crystal	symmetry	theory	bulk elastic modulus [GPa]
orthorhombic LiAg3O2	Ibam	ML-r2SCAN meta-GGA	82
orthorhombic BaSrCeSiO6	Pnma	ML-r2SCAN meta-GGA	117
MoIrSb	Pnma	ML-r2SCAN meta-GGA	200
tetragonal Ta6NbFe	I4/mmm	ML-r2SCAN meta-GGA	194
BaPdS2	Cmcm	ML-r2SCAN+U+rVV10	48.7
monoclinic SrAl11Ge5	C2/m	ML-r2SCAN meta-GGA	69
Li6MgO4	P42/nmc	ML-DFT (PBEsol)	85
tetragonal Ti4RuO10	P4_2/mnm	ML-r2SCAN meta-GGA	242
monoclinic WMn4P4	P2/c	ML-r2SCAN meta-GGA	95
hexagonal Tc4Os4CN	P-6m2	ML-r2SCAN meta-GGA	367
orthorhombic La5NiSn2	Pbam	ML-r2SCAN meta-GGA	46.4
trigonal Dy5Cr(BO3)6	P-3	ML-r2SCAN meta-GGA	154